Compound & Theory & Remark & Static dielectric constant \\
\hline
amorphous Al39Hf35Y26 oxynitride with 44% N & ML-r2SCAN & a learned potential made the glass & 17.4 \\
amorphous silicon barium aluminum oxynitride (Ba/(Si+Ba+Al) = 0.27, Al/(Si+Ba+Al) = 0.09, N/(N+O) = 0.65) & ML-r2SCAN & a learned potential made the glass & 10.8 \\
a-InZnGaOx (In:Zn:Ga = 71:22:7) & ML-r2SCAN & a learned potential made the glass & 15.3 \\
amorphous Ge37As14Se49 & ML-r2SCAN & a learned potential made the glass & 14.3 \\
amorphous Ti49P14Se37 & ML-r2SCAN & a learned potential made the glass & 18.8 \\
amorphous aluminum yttrium oxynitride (Y/(Al+Y) = 0.16, N/(N+O) = 0.81) & ML-r2SCAN & a learned potential made the glass & 12.0 \\
a-Ga0.42Ta0.25Sr0.17Al0.16O1.66 & ML-r2SCAN & a learned potential made the glass & 12.3 \\
amorphous Ag40As37Zn23 oxide & ML-r2SCAN & a learned potential made the glass & 13.0 \\
a-Al0.83Zn0.17O1.42 & ML-r2SCAN & a learned potential made the glass & 9.0 \\
amorphous As23Ge23Te54 & ML-r2SCAN & a learned potential made the glass & 22.5 \\
amorphous B71Si29 oxynitride with 50% N & ML-r2SCAN & a learned potential made the glass & 4.76 \\
a-Se0.72Te0.16P0.12 & ML-r2SCAN & a learned potential made the glass & 14.1 \\
a-Bi0.49Nb0.39Ti0.12O1.95 & ML-r2SCAN & a learned potential made the glass & 28.8 \\
amorphous Al0.62Fe0.38 alloy (density 1.881 g/cm³) & ML-r2SCAN & a learned potential made the glass & 14.6 \\
a-Si0.51As0.45Ga0.04 & ML-r2SCAN & a learned potential made the glass & 13.7 \\
a-Zn0.54In0.37Si0.09O1.28 & ML-r2SCAN & a learned potential made the glass & 13.4 \\
a-Sn0.63Ga0.25Al0.12O1.81 & ML-r2SCAN & a learned potential made the glass & 13.4 \\
a-Al0.77Si0.17Zn0.06O1.56 & ML-r2SCAN & a learned potential made the glass & 7.9 \\
a-Bi0.66Y0.34Ox & ML-r2SCAN & a learned potential made the glass & 21.8 \\
a-Si0.31Ca0.3B0.26Al0.13O1.5 & ML-r2SCAN & a learned potential made the glass & 7.09 \\
amorphous Hf35In27Mg25Sn13 oxide & ML-r2SCAN & a learned potential made the glass & 16.0 \\
amorphous silicon yttrium calcium oxynitride (Y/(Si+Y+Ca) = 0.21, Ca/(Si+Y+Ca) = 0.14, N/(N+O) = 0.47) & ML-r2SCAN & a learned potential made the glass & 10.9 \\
amorphous silicon-hydrogen (52 at.% Si and 48 at.% H, density 1.720 g/cm³) & ML-r2SCAN & a learned potential made the glass & 8.1 \\
amorphous Ta53Ge39Ca8 oxide & ML-r2SCAN & a learned potential made the glass & 12.5 \\
amorphous Hf51Co49 oxide & ML-r2SCAN & a learned potential made the glass & 17.5 \\
a-Sb0.45Se0.34S0.12La0.09 & ML-r2SCAN & a learned potential made the glass & 31.3 \\
a-W0.45Hf0.29Si0.26O2.45 & ML-r2SCAN & a learned potential made the glass & 8.7 \\
amorphous N47Y40Ca13 oxynitride with 17% N & ML-r2SCAN & a learned potential made the glass & 13.9 \\
amorphous Lu54Co46 oxide & ML-r2SCAN & a learned potential made the glass & 15.5 \\
a-(Al$_2$O$_3$)$_{0.639}$(CaO)$_{0.213}$(ZrO$_2$)$_{0.148}$ & ML-r2SCAN & a learned potential made the glass & 10.2 \\
a-Ta0.72Ge0.18Bi0.1O2.31 & ML-r2SCAN & a learned potential made the glass & 16.9 \\
a-Zr0.76Ge0.21B0.03O1.99 & ML-r2SCAN & a learned potential made the glass & 19.1 \\